Surrogate-model predictions

Ru2B3(10-11)/Sn(101)
functional: ML-r2SCAN+rVV10
interfacial work of separation: 2.44 J m⁻²

TiTe2(0001)/Ru(0001)
functional: ML-r2SCAN+rVV10
interfacial work of separation: 1.76 J m⁻²

Nb21S8(110)/CuAlS2(101)
functional: ML-r2SCAN+rVV10
remark: this method failed a lab check: work of separation
interfacial work of separation: 2.55 J m⁻²

R-3m TlSbTe2(0001) on P-3m1 La2O3(0001)
functional: ML-r2SCAN+rVV10
interfacial work of separation: 0.21 J m⁻²